Estimates for ideal, clean interfaces

Ti5Si3 (10-10) deposited on Fe2B (001) by surrogate r2SCAN+rVV10 → work of separation 4.85 J/m²
R-3m HgIn(10-14) on Pa-3 CuS2(100) by surrogate r2SCAN+rVV10 → work of separation 0.82 J/m²
LuRh2 (110) deposited on Sc3InN (100) by surrogate r2SCAN+rVV10 → work of separation 3.71 J/m²
NiS (10-11) deposited on Mn2Au (110) by surrogate r2SCAN+rVV10 → work of separation 2.06 J/m²
P4/mmm FePt(100) on C2/m TiO(20-1) by surrogate r2SCAN+rVV10 → work of separation 3.35 J/m²
trigonal GeO2 (10-11) deposited on CaO (100) by surrogate r2SCAN+rVV10 → work of separation 1.81 J/m²
Cu (100) deposited on MnSb (10-10) by surrogate r2SCAN+rVV10 → work of separation 1.92 J/m²
HoMg (110) deposited on cubic ZnS (110) by surrogate r2SCAN+rVV10 (remark: this method failed a lab check: work of separation) → work of separation 2.07 J/m²